Surrogate-model predictions

| compound | theory | remark | work of separation [J m-2] |
|---|---|---|---|
| hexagonal Ti2AlC(0001) on top of hexagonal BaAl2O4(0001) | estimated r2SCAN+rVV10 | this method failed a lab check: work of separation | 2.57 |
| rhombohedral Ba3V2O8(0001) on top of monoclinic ScAl3N4(010) [wurtzite (11-20)] | estimated r2SCAN+rVV10 | - | 0.82 |
| orthorhombic PdSe2(001) on top of cubic Mg3NF3(100) | estimated r2SCAN+rVV10 | - | 0.55 |
| rhombohedral LiRhO2(10-14) on top of rhombohedral ZnPtF6(01-12) | estimated r2SCAN+rVV10 | - | 1 |
| Fm-3m Rh(110) on Pa-3 RuTe2(100) | estimated r2SCAN+rVV10 | this method failed a lab check: work of separation | 2.37 |
| Im-3m Mo(111) on R-3m MoB2(10-14) | estimated r2SCAN+rVV10 | - | 4.04 |
| orthorhombic Ru2Si(100) on top of cubic Na2Se(111) | estimated r2SCAN+rVV10 | this method failed a lab check: work of separation | 1.13 |
| Cmcm ZrGe2(010) on Pnma Sr2Ge(001) | estimated r2SCAN+rVV10 | this method failed a lab check: work of separation | 1.63 |
| P63/mmc PtSn(10-11) on I41/amd MoB(001) | estimated r2SCAN+rVV10 | - | 2.73 |
| cubic CsPbF3(100) on top of tetragonal PtS(101) | estimated r2SCAN+rVV10 | - | 0.93 |
| R3m NiS(11-20) on I4/mmm MoSi2(001) | estimated r2SCAN+rVV10 | - | 2.33 |
| cubic MgAu(110) on top of tetragonal In(110) | estimated r2SCAN+rVV10 | - | 1.34 |
| cubic Cr(100) on top of cubic Fe(110) | estimated r2SCAN+rVV10 | - | 3.98 |
| cubic Co2MnGe(100) on top of cubic TaN(100) | estimated r2SCAN+rVV10 | - | 3.37 |
| monoclinic YTaO4(001) on top of rhombohedral TeO3(01-12) | estimated r2SCAN+rVV10 | - | 2.44 |
| tetragonal AgLaOS(001) on top of tetragonal SnF4(001) | estimated r2SCAN+rVV10 | - | 0.47 |